Output of a DFT surrogate for known or invented materials.

[an ML model of a dielectric-dependent hybrid+SOC] Sr0.5Pb0.5HfO3/PbTiO3 on PbSnO3(001) (remark: this method failed a lab check): valence band offset (first layer relative to the second layer) = -0.24 eV
[an ML model of a dielectric-dependent hybrid+SOC] AgTa0.25Sb0.75O3/PbZr0.25Sn0.75O3 on Ba0.5Sr0.5TiO3(001) (remark: this method failed a lab check): valence band offset (first layer relative to the second layer) = -0.17 eV
[an ML model of a dielectric-dependent hybrid+SOC] KTaO3/LaScO3 on SrTiO3(001) (remark: this method failed a lab check): valence band offset (first layer relative to the second layer) = -0.29 eV
[an ML model of a dielectric-dependent hybrid+SOC] KTa0.5Sb0.5O3/CaHfO3 on SrTiO3(001) (remark: this method failed a lab check): valence band offset (first layer relative to the second layer) = -0.38 eV
[an ML model of a dielectric-dependent hybrid+SOC] PbTiO3/SrZr0.5Sn0.5O3 on BaHf0.25Ti0.75O3(001) (remark: this method failed a lab check): valence band offset (first layer relative to the second layer) = 1.73 eV
[an ML model of a dielectric-dependent hybrid+SOC] CaZrO3/KNbO3 on LaScO3(001) (remark: this method failed a lab check): valence band offset (first layer relative to the second layer) = -0.64 eV
[an ML model of a dielectric-dependent hybrid+SOC] β-AlIn0.5Ga0.5O3/β-Al0.25In0.5Ga1.25O3 on β-In0.25Ga1.75O3(010) (remark: this method failed a lab check): valence band offset (first layer relative to the second layer) = -0.18 eV
[an ML model of a dielectric-dependent hybrid+SOC] LaAl0.25Y0.75O3/Ca0.5Pb0.5SnO3 on SrTiO3(001) (remark: this method failed a lab check): valence band offset (first layer relative to the second layer) = -0.71 eV
[an ML model of a dielectric-dependent hybrid+SOC] SrSnO3/CaHfO3 on PbSnO3(001) (remark: this method failed a lab check): valence band offset (first layer relative to the second layer) = -0.25 eV
[an ML model of a dielectric-dependent hybrid+SOC] β-Al1.25Ga0.75O3/β-Al0.25In0.25Ga1.5O3 on β-Ga2O3(001) (remark: this method failed a lab check): valence band offset (first layer relative to the second layer) = -0.20 eV
[an ML model of a dielectric-dependent hybrid+SOC] β-Al1.5In0.5O3/β-Ga2O3 on β-Al0.75In0.25GaO3(−201) (remark: this method failed a lab check): valence band offset (first layer relative to the second layer) = -0.04 eV
[an ML model of a dielectric-dependent hybrid+SOC] LaScO3/PbZr0.25Sn0.75O3 on SrTiO3(001) (remark: this method failed a lab check): valence band offset (first layer relative to the second layer) = -0.53 eV
[an ML model of a dielectric-dependent hybrid+SOC] NaTaO3/YLuO3 on Ba0.5Ca0.5SnO3(001) (remark: this method failed a lab check): valence band offset (first layer relative to the second layer) = -0.40 eV
[an ML model of a dielectric-dependent hybrid+SOC] β-In0.5Ga1.5O3/β-Al0.5Ga1.5O3 on β-Ga2O3(010) (remark: this method failed a lab check): valence band offset (first layer relative to the second layer) = -0.02 eV
[an ML model of a dielectric-dependent hybrid+SOC] Ca0.5Pb0.5HfO3/PbTiO3 on KNbO3(001) (remark: this method failed a lab check): valence band offset (first layer relative to the second layer) = -0.05 eV
[an ML model of a dielectric-dependent hybrid+SOC] β-Al0.75Ga1.25O3/β-Al1.25Ga0.75O3 on β-Ga2O3(001) (remark: this method failed a lab check): valence band offset (first layer relative to the second layer) = 0.14 eV